Estimated by a model fitted to DFT

tetragonal LiOH (001)/MoSi2-type OsAl₂ (001) junction by ML-estimated r2SCAN+rVV10 => work of separation 0.63 J/m²
orthorhombic Ca₂SiO₄ (010)/tetragonal CuAlS₂ (101) junction by ML-estimated r2SCAN+rVV10 => work of separation 1.84 J/m²
trigonal Ta₂C (10-10)/orthorhombic Mo₂C (010) junction by ML-estimated r2SCAN+rVV10 => work of separation 5.5 J/m²
TiO2-terminated SrTiO₃ (001) (cubic perovskite structure)/Ga (010) interface by ML-estimated r2SCAN+rVV10 (remark: this method failed a lab check: a work of adhesion's change between two substrates) => work of separation 0.78 J/m²
monoclinic BiVO₄ (010)/spinel MgSc₂S₄ (100) junction by ML-estimated r2SCAN+rVV10 => work of separation 0.98 J/m²
MoSi₂ (001) (molybdenum disilicide structure)/Ba (110) interface by ML-estimated r2SCAN+rVV10 (remark: this method has passed no lab check, and failed one on pairs that react) => work of separation 2.17 J/m²
Cmcm Hf3AlN(021) on P21/m TaS3(10-2) by ML-estimated r2SCAN+rVV10 => work of separation 2.74 J/m²
L12 NbRh₃ (100)/hexagonal Tm (10-10) junction by ML-estimated r2SCAN+rVV10 => work of separation 4.46 J/m²
P6322 Ni3N(11-21) on Fm-3m GeTe(110) by ML-estimated r2SCAN+rVV10 (remark: this method failed a lab check: work of separation) => work of separation 1.84 J/m²
P-62m TaN(10-11) on Pm-3m LuMg(100) by ML-estimated r2SCAN+rVV10 => work of separation 3.49 J/m²
marcasite-type NiSb₂ (010)/TiSi₂ (021) (Cmcm) junction by ML-estimated r2SCAN+rVV10 => work of separation 1.57 J/m²
tetragonal TiAl₃ (101)/rhombohedral HgIn (10-14) junction by ML-estimated r2SCAN+rVV10 => work of separation 2.13 J/m²